Learned estimates of DFT results for possibly hypothetical materials.

We ran an ML model of a dielectric-dependent hybrid + SOC on CaSnO₃/K₀.₅Ag₀.₅TaO₃, pseudomorphic on Sr₀.₅Ca₀.₅Zr₀.₅Ti₀.₅O₃(001) (remark: this method failed a lab check) and found that its barrier height for holes going from CaSnO₃ to K₀.₅Ag₀.₅TaO₃ is -1.00 eV. We ran an ML model of a dielectric-dependent hybrid + SOC on Sr₀.₅Pb₀.₅ZrO₃/PbHfO₃, pseudomorphic on CaZrO₃(001) (remark: this method failed a lab check) and found that its barrier height for holes going from Sr₀.₅Pb₀.₅ZrO₃ to PbHfO₃ is 0.16 eV. We ran an ML model of a dielectric-dependent hybrid + SOC on BiScO3/LaAl0.5Sc0.5O3 on Ba0.5Sr0.5Hf0.75Ti0.25O3(001) (remark: this method failed a lab check) and found that its barrier height for holes going from BiScO₃ to LaAl₀.₅Sc₀.₅O₃ is 0.78 eV. We ran an ML model of a dielectric-dependent hybrid + SOC on La0.5Bi0.5Al0.25Sc0.75O3/KTaO3 on PbTiO3(001) (remark: this method failed a lab check) and found that its barrier height for holes going from La₀.₅Bi₀.₅Al₀.₂₅Sc₀.₇₅O₃ to KTaO₃ is 1.11 eV.